Properties predicted by machine learning for real and hypothetical materials (not calculations).

Task: estimate the ML-r2SCAN+rVV10 result for Te₉Pd₄Ru₃Au₂ [P2₁/c, no. 14].
Answer: predicted band gap E_g 0.00 eV

Task: estimate the ML-DFT-r2SCAN result for YPdPtIn [P3̄m1, no. 164].
Answer: predicted band gap E_g 0.00 eV